Machine-learning estimates for possibly hypothetical materials

According to ML-r2SCAN, lithium calcium niobium oxide (Li$_{3}$Ca$_{4}$Nb$_{3}$O$_{13}$) [Cmcm, #63] has a m$_{h}$ of 5.2 m0.
According to ML-r2SCAN, Rb$_{2}$V$_{2}$TeO$_{5}$ [P4$_{2}$/mnm, #136] has a m$_{h}$ of 2.24 m0.
According to ML-r2SCAN, aluminum indium silver fluoride (AlIn$_{4}$Ag$_{5}$F$_{14}$) [P1, #1] has a m$_{h}$ of 2.40 m0.
At the ML-r2SCAN+rVV10 level, barium hafnium selenide (BaHfSe$_{3}$) [Pnma, #62] shows a m$_{h}$ of 0.70 m0.
At the ML-r2SCAN+rVV10 level, C$_{28}$H$_{40}$Cl$_{4}$N$_{2}$Pa [P1, #1] shows a m$_{h}$ of 21.2 m0.
According to ML-r2SCAN, MgZn4CdF12 [P4/nmm] has a m$_{h}$ of 3.5 m0.
According to ML-r2SCAN+U, CaZnAlSbO$_{6}$ [P4$_{2}$/n, #86] has a m$_{h}$ of 3.8 m0.
According to ML-r2SCAN, Cd3MnFe4Ga4S16 [P-42m] has a m$_{h}$ of 5.5 m0.
At the ML-r2SCAN+rVV10 level, niobium gallium antimonide (NbGa$_{7}$Sb$_{8}$) [F-43m, #216] shows a m$_{h}$ of 0.53 m0.
At the ML-r2SCAN+rVV10 level, C18Na6Cl18N2 [P-1] shows a m$_{h}$ of 7.4 m0.
At the ML-r2SCAN+U level, francium cesium iron fluoride (FrCsFeF$_{6}$) [Cc, #9] shows a m$_{h}$ of 17.3 m0.
According to ML-r2SCAN, barium titanium rhenium oxide (BaTi$_{5}$Re$_{2}$O$_{15}$) [P-1, #2] has a m$_{h}$ of 6.4 m0.
At the ML-r2SCAN+rVV10 level, potassium thallium gallium chloride (KTlGa$_{4}$Cl$_{14}$) [F222, #22] shows a m$_{h}$ of 8.4 m0.
According to ML-r2SCAN+rVV10, AlClBr$_{2}$ [P-1, #2] has a m$_{h}$ of 2.30 m0.
According to ML-r2SCAN+rVV10, Pd2InF11 [Ibam] has a m$_{h}$ of 9.2 m0.
According to ML-r2SCAN, C3H3InO6 [P63] has a m$_{h}$ of 8.5 m0.
According to ML-r2SCAN+rVV10, CsRbZnSnTe$_{4}$ [P3$_{2}$, #145] has a m$_{h}$ of 1.05 m0.
According to ML-r2SCAN, strontium rhenium hydride (SrReH$_{9}$) [P6$_{3}$/mmc, #194] has a m$_{h}$ of 1.05 m0.
According to ML-r2SCAN, Cs$_{8}$ZnPbW$_{2}$O$_{12}$ [R-3, #148] has a m$_{h}$ of 4.8 m0.
According to ML-r2SCAN+rVV10, Rb$_{6}$H$_{4}$Te [Cmcm, #63] has a m$_{h}$ of 3.7 m0.
At the ML-r2SCAN+U level, Na8Ca2P4SeSO14 [P-1] shows a m$_{h}$ of 13.4 m0.
According to ML-r2SCAN+rVV10, Mg$_{6}$AsPN$_{2}$ [Pmn2$_{1}$, #31] has a m$_{h}$ of 0.75 m0.
According to ML-r2SCAN, NaLi2RhCl3F3 [R3] has a m$_{h}$ of 10.3 m0.
According to ML-r2SCAN, Cd2Pd3O8 [R-3m] has a m$_{h}$ of 2.93 m0.
According to ML-r2SCAN+U, Li5MnF8 [Cmmm] has a m$_{h}$ of 16.9 m0.
At the ML-r2SCAN level, radium indium selenide (RaIn$_{4}$Se$_{7}$) [Pc, #7] shows a m$_{h}$ of 1.54 m0.
According to ML-r2SCAN, ordered Sr$_{0.5}$Ca$_{0.5}$O [C2, #5] has a m$_{h}$ of 1.94 m0.
According to ML-r2SCAN, LaTa$_{3}$VGaAs$_{6}$O$_{28}$ [R3, #146] has a m$_{h}$ of 17.3 m0.
According to ML-r2SCAN, Cu$_{4}$PtGeO$_{6}$ [C2, #5] has a m$_{h}$ of 3.6 m0.
At the ML-r2SCAN+rVV10 level, rubidium potassium thallium iodide (Rb$_{3}$K$_{2}$TlI$_{6}$) [C2/m, #12] shows a m$_{h}$ of 4.0 m0.
At the ML-r2SCAN level, Ca$_{3}$Zn$_{4}$Ge$_{2}$O$_{11}$ [P-1, #2] shows a m$_{h}$ of 5.2 m0.
At the ML-r2SCAN level, barium hafnium tungsten oxide (Ba$_{16}$Hf$_{7}$WO$_{32}$) [P4/mmm, #123] shows a m$_{h}$ of 9.5 m0.